Estimates for ideal, clean interfaces

compound	method	work of separation [J/m²]
Ia-3 La2O3(110) on P21/c LaTaO4(100)	surrogate r2SCAN+rVV10	2.06
Fm-3m CaF2(111) on F-43m AlAs(111)A	surrogate r2SCAN+rVV10	1.25